ML-r2SCAN predicts that the (301̄) Al₃WCa₂ surface (C2) has a surface energy σ of 1.12 J/m2.
ML-r2SCAN gives the (0001) Nd₅Ge₃N surface (P6₃/mcm) a surface energy σ of 1.02 J/m2.
ML-r2SCAN gives the (101̄4) Sn₃Ir₈Ti₁₃O₃ surface (R3̄m) a surface energy σ of 1.94 J/m2.
ML-r2SCAN predicts that the (101) surface of Ti4NiRu3 (P4/mmm) has a surface energy σ of 2.65 J/m2.
ML-r2SCAN predicts that the (101̄2) TaZr₂Hf₂As₄ surface (P3̄m1) has a surface energy σ of 1.29 J/m2.
ML-r2SCAN gives the (001) surface of Ba2CuO2F2 (I4/mmm) a surface energy σ of 0.47 J/m2.
ML-r2SCAN predicts that the (001) Ga₁₂NiCa₂ surface (P4/nbm) has a surface energy σ of 0.92 J/m2.
ML-r2SCAN gives the (001) Hf₉ScN₉ surface (P1̄) a surface energy σ of 1.87 J/m2.